Estimated by a model fitted to DFT

formula & theory & remark & work of separation [J m⁻²] \\
\hline
Nb$_4$N$_5$(100) [I4/m] on Nb$_5$Te$_4$(100) [I4/m] & surrogate r2SCAN+rVV10 & - & 0.6 \\
Pbcn W2C(010) on Pm-3m SrMnO3(110) & surrogate r2SCAN+rVV10 & this method failed a lab check: work of separation & 3.1 \\